Learned estimates of DFT results for possibly hypothetical materials (not simulated directly):

crystal & method & remark & result \\
\hline
junction between CaSnO₃ and SrHf₀.₂₅Ti₀.₇₅O₃, coherently strained to (001)-oriented AgNbO₃ & an ML model of a dielectric-dependent hybrid with spin–orbit coupling & this method failed a lab check & valence band offset of CaSnO₃ with respect to SrHf₀.₂₅Ti₀.₇₅O₃ -0.84 eV \\
junction between K₀.₅Na₀.₅Nb₀.₇₅Sb₀.₂₅O₃ and LaScO₃, coherently strained to (001)-oriented NdScO₃ & an ML model of a dielectric-dependent hybrid with spin–orbit coupling & this method failed a lab check & valence band offset of K₀.₅Na₀.₅Nb₀.₇₅Sb₀.₂₅O₃ with respect to LaScO₃ -0.08 eV \\
junction between β-Al₀.₇₅Ga₁.₂₅O₃ and β-Al₁.₅Ga₀.₅O₃, coherently strained to (−201)-oriented β-Al₀.₅Ga₁.₅O₃ & an ML model of a dielectric-dependent hybrid with spin–orbit coupling & this method failed a lab check & valence band offset of β-Al₀.₇₅Ga₁.₂₅O₃ with respect to β-Al₁.₅Ga₀.₅O₃ 0.26 eV \\
junction between AgTaO₃ and NaNb₀.₇₅Sb₀.₂₅O₃, coherently strained to (001)-oriented PrScO₃ & an ML model of a dielectric-dependent hybrid with spin–orbit coupling & this method failed a lab check & valence band offset of AgTaO₃ with respect to NaNb₀.₇₅Sb₀.₂₅O₃ 0.58 eV \\
junction between CaHfO₃ and Na₀.₅Ag₀.₅SbO₃, coherently strained to (001)-oriented Na₀.₅Ag₀.₅SbO₃ & an ML model of a dielectric-dependent hybrid with spin–orbit coupling & this method failed a lab check & valence band offset of CaHfO₃ with respect to Na₀.₅Ag₀.₅SbO₃ -0.92 eV \\
junction between BaSnO₃ and BaSn₀.₇₅Ge₀.₂₅O₃, coherently strained to (001)-oriented BaSn₀.₇₅Ge₀.₂₅O₃ & an ML model of a dielectric-dependent hybrid with spin–orbit coupling & this method failed a lab check & valence band offset of BaSnO₃ with respect to BaSn₀.₇₅Ge₀.₂₅O₃ -0.27 eV \\
junction between β-Al₀.₇₅Ga₁.₂₅O₃ and β-Al₀.₂₅In₀.₅Ga₁.₂₅O₃, coherently strained to (001)-oriented β-Al₀.₂₅Ga₁.₇₅O₃ & an ML model of a dielectric-dependent hybrid with spin–orbit coupling & this method failed a lab check & valence band offset of β-Al₀.₇₅Ga₁.₂₅O₃ with respect to β-Al₀.₂₅In₀.₅Ga₁.₂₅O₃ -0.28 eV \\
junction between La₀.₅Bi₀.₅LuO₃ and PbSnO₃, coherently strained to (001)-oriented CaHfO₃ & an ML model of a dielectric-dependent hybrid with spin–orbit coupling & this method failed a lab check & valence band offset of La₀.₅Bi₀.₅LuO₃ with respect to PbSnO₃ 0.49 eV \\
junction between NaSbO₃ and YAl₀.₇₅Sc₀.₂₅O₃, coherently strained to (001)-oriented KTaO₃ & an ML model of a dielectric-dependent hybrid with spin–orbit coupling & this method failed a lab check & valence band offset of NaSbO₃ with respect to YAl₀.₇₅Sc₀.₂₅O₃ -0.50 eV \\
junction between KTa₀.₂₅Sb₀.₇₅O₃ and LaAl₀.₂₅In₀.₇₅O₃, coherently strained to (001)-oriented CaHf₀.₂₅Sn₀.₇₅O₃ & an ML model of a dielectric-dependent hybrid with spin–orbit coupling & this method failed a lab check & valence band offset of KTa₀.₂₅Sb₀.₇₅O₃ with respect to LaAl₀.₂₅In₀.₇₅O₃ -0.86 eV \\
junction between BaTiO₃ and K₀.₅Ag₀.₅NbO₃, coherently strained to (001)-oriented Sr₀.₅Pb₀.₅Sn₀.₇₅Ti₀.₂₅O₃ & an ML model of a dielectric-dependent hybrid with spin–orbit coupling & this method failed a lab check & valence band offset of BaTiO₃ with respect to K₀.₅Ag₀.₅NbO₃ -0.09 eV \\
junction between AgNbO₃ and KNbO₃, coherently strained to (001)-oriented LaGaO₃ & an ML model of a dielectric-dependent hybrid with spin–orbit coupling & this method failed a lab check & valence band offset of AgNbO₃ with respect to KNbO₃ 0.90 eV \\
Sr0.5Pb0.5SnO3/NaTa0.5Sb0.5O3 on Sr0.5Pb0.5TiO3(001) & an ML model of a dielectric-dependent hybrid with spin–orbit coupling & this method failed a lab check & valence band offset of Sr₀.₅Pb₀.₅SnO₃ with respect to NaTa₀.₅Sb₀.₅O₃ 1.18 eV \\
junction between PbHf₀.₂₅Ti₀.₇₅O₃ and Ba₀.₅Pb₀.₅Zr₀.₇₅Ge₀.₂₅O₃, coherently strained to (001)-oriented NaNbO₃ & an ML model of a dielectric-dependent hybrid with spin–orbit coupling & this method failed a lab check & valence band offset of PbHf₀.₂₅Ti₀.₇₅O₃ with respect to Ba₀.₅Pb₀.₅Zr₀.₇₅Ge₀.₂₅O₃ 0.40 eV \\
junction between LaGa₀.₂₅Y₀.₇₅O₃ and PbSnO₃, coherently strained to (001)-oriented PbZr₀.₅Hf₀.₅O₃ & an ML model of a dielectric-dependent hybrid with spin–orbit coupling & this method failed a lab check & valence band offset of LaGa₀.₂₅Y₀.₇₅O₃ with respect to PbSnO₃ -0.52 eV \\
junction between K₀.₅Ag₀.₅TaO₃ and NaNbO₃, coherently strained to (001)-oriented LaGa₀.₂₅Sc₀.₇₅O₃ & an ML model of a dielectric-dependent hybrid with spin–orbit coupling & this method failed a lab check & valence band offset of K₀.₅Ag₀.₅TaO₃ with respect to NaNbO₃ 0.06 eV \\